We used a machine-learned model to estimate what the named method would give for every value below; these are not calculations or measurements. Some random noise has been added.

In estimated r2SCAN, the solute segregation energy (energy with the dopant at its preferred interface site less that with it in the semiconductor) associated with amorphous Dy2O3 on SiGe(001) with interstitial Li at the interface (remark: an idealized interface; a learned potential made the glass) is -1.6 eV.
Based on estimated r2SCAN, the bulk-to-interface transfer energy (dopant energy at the best interface site minus that in the semiconductor) for one Cu atom in an interstitial position located at the Si(111)/Ni3Sn4 boundary (remark: an idealized interface) is estimated at -1.44 eV.
For Sn on the Si sublattice at the Au (fcc)/Si(001) interface (remark: an idealized interface), we find the estimated r2SCAN bulk-to-interface transfer energy (dopant energy at the best interface site minus that in the semiconductor) to be about -0.7 eV.
[estimated r2SCAN] The interfacial segregation energy for the W interstitial placed at the amorphous Al0.5Ca0.5O0.91N0.23-on-Si3Ge(001) interface (remark: an idealized interface; a learned potential made the glass) is about -1.0 eV.
The estimated r2SCAN number for the segregation energy (negative when the best interface site is more stable than a site inside the semiconductor) of interstitial W at the AuCu (relaxed from COD 9004223)/Si(001) interface (remark: an idealized interface) is about -1.15 eV.
If you need the dopant segregation energy for Se on the Si sublattice located at the SiGe(110)/TiSi boundary (remark: an idealized interface), estimated r2SCAN gives -2.8 eV.
In estimated r2SCAN, the segregation energy (minimum dopant energy over interface sites minus its energy within the semiconductor) associated with the EuSi2/Si(001) interface with one Ag atom in an interstitial position (remark: an idealized interface) is about -3.1 eV.
Modelling the Li interstitial at the buried interface of Rh-covered Ge(001) (remark: an idealized interface) with estimated r2SCAN, one finds that the minimum segregation energy (interface minus semiconductor interior, at the most favourable site) is -1.2 eV.
The table lists the estimated r2SCAN best-site segregation energy (interface minus semiconductor interior) for an interface between HfH2 and Si(001) containing the Ta interstitial (remark: an idealized interface) as about -1.86 eV.
The value we adopt for the estimated r2SCAN dopant segregation energy of Sb substituting for Ge at an interface site in the Mo2N/Ge(001) stack (remark: an idealized interface) is -0.64 eV.
With estimated r2SCAN, the interfacial segregation energy (energy at the preferred interface site, taking the semiconductor interior as zero) for substitutional Bi on the Si site sitting between the V3Ge film and the Si(110) surface (remark: an idealized interface) is -0.8 eV.
The estimated r2SCAN functional places the interface segregation energy (lowest-energy interface site minus semiconductor bulk site) for an extra Pd atom between lattice sites at the junction of Mg and Si(001) (remark: an idealized interface) at -1.7 eV.
Within the estimated r2SCAN approximation, the solute segregation energy (energy with the dopant at its preferred interface site less that with it in the semiconductor) for one Fe atom in an interstitial position placed at the RhGa-on-Si(001) interface (remark: an idealized interface) takes the value about -1.7 eV.
In the estimated r2SCAN description of an interface between amorphous HfO1.22N0.52 and SiGe(001) containing interstitial Ag (remark: an idealized interface; a learned potential made the glass), the best-site segregation energy is -1.2 eV.
Entry for the As_Si substitutional defect at the boundary between SiGe(001) and a film of amorphous HfO1.22N0.52 (remark: an idealized interface; a learned potential made the glass): estimated r2SCAN segregation energy (dopant energy at the best interface site minus that inside the semiconductor) = -0.5 eV.
If you need the segregation energy (energy change on moving the dopant from inside the semiconductor to its most stable interface site) for an interstitial Mo atom where Er meets SiGe(001) (remark: an idealized interface), estimated r2SCAN gives -2.0 eV.
The best-site segregation energy that estimated r2SCAN assigns to the O interstitial sitting between the AuGa2 (fluorite type) film and the SiGe(001) surface (remark: an idealized interface) is -0.9 eV.
